Learned estimates of DFT results for materials that may not exist (not calculations):

At the ML-r2SCAN+rVV10 level, a Mo₂N(001)/Ca₄Bi₂O(001) junction (remark: this method failed a lab check) shows a W_sep of 1.36 J/m^2. According to ML-r2SCAN+rVV10, Cr₂Pu₄Cs₆Cl₂₁ (P4̄m2) has a predicted bandgap energy of 0.00 eV. According to ML-HSE06+SOC, Zn0.9375Mg0.0625Se/GaP0.625Sb0.375 on GaAs(110) (remark: this method failed a lab check) has a VBO (first layer − the second layer) of -1.26 eV. According to an ML model of the study of adsorption in HSE06 (starting from r2SCAN's structures), the (111) facet of Pd₄LaP₃ (P4/mmm) has a HSE06 adsorption energy of H of -0.14 eV. At the ML-r2SCAN+rVV10 level, amorphous Zr75Si25 oxide (remark: a learned potential made the glass) shows a formation energy per atom of -3.47 eV atom⁻¹. At the ML-r2SCAN+rVV10 level, FrAl₄Se₇ (Pc) shows a CBM effective mass of 1.34 m_e. According to ML-r2SCAN+rVV10, a-Ge₁₇Si₁₅Se₅₁S₁₇ (remark: a learned potential made the glass) has a formation energy per atom of -0.32 eV atom⁻¹. According to ML-r2SCAN+rVV10 with HSE06 band edges, a Sc(0001)/rock salt-structured SrO(110) stack has an n-type SBH of 0.45 eV. According to ML-r2SCAN, KNaLaNbO5 (P4/nmm) (at 300 K) has a κL (isotopically pure) of 2.55 W/m-K. At the ML-HSE06+SOC level, the InP₀.₈₁₂₅As₀.₁₈₇₅/In₀.₄₃₇₅Al₀.₄₃₇₅Ga₀.₁₂₅As heterojunction on a (110) InP substrate (remark: this method failed a lab check) shows a CBO (second layer − the first layer) of 0.19 eV. According to ML-r2SCAN+rVV10 with HSE06 band edges, a CuAu(101)/rock salt-structured SrO(001) stack has an n-type SBH of 2.77 eV. According to an ML model of a dielectric-dependent hybrid+SOC, the Na₀.₅K₀.₅TaO₃/KTaO₃ heterojunction on a (001) KNbO₃ substrate (remark: this method failed a lab check) has a CBO (second layer − the first layer) of -0.11 eV. According to ML-HSE06, NbZr₂YO₈ (P1̄) has a predicted bandgap energy of 4.60 eV. According to ML-r2SCAN+rVV10 with HSE06 band edges, Ru₅Si₃(110) deposited on Sr₂TiO₄(001) (remark: this method failed a lab check) has an n-type SBH of 0.30 eV. At the ML-r2SCAN+rVV10 level, Er₂HoNa₃F₁₂ (F4̄3m) shows a modulus of rigidity of 35.9 GPa. According to ML-HSE06, amorphous As43Si8Te35S14 (remark: a learned potential made the glass) has a predicted electronic band gap ignoring tail states of 1.67 eV.